ML estimates for possibly hypothetical materials (not calculations)

Calculations on amorphous Si46Ge41Zr13 oxide with ML-r2SCAN+rVV10 (remark: a learned potential made the glass) yield a formation energy per atom of -2.52 eV atom⁻¹.

With ML-r2SCAN meta-GGA, we obtain for Y2PtAl6Si4 in R-3m a G-modulus of 55 GPa.